Within ML-r2SCAN+rVV10, La6US12 [R-3] is found to have a cohesive energy (E_coh) of 5.85 eV/atom.
Within ML-DFT-r2SCAN, BaMgMoSeO6 [P21/c] is found to have a cohesive energy (E_coh) of 5.16 eV/atom.
Within ML-DFT-r2SCAN, UPd6Cu [P4/mmm] is found to have a cohesive energy (E_coh) of 4.66 eV/atom.
Within ML-r2SCAN+rVV10, KSrTa2O6 [R3] is found to have a cohesive energy (E_coh) of 6.77 eV/atom.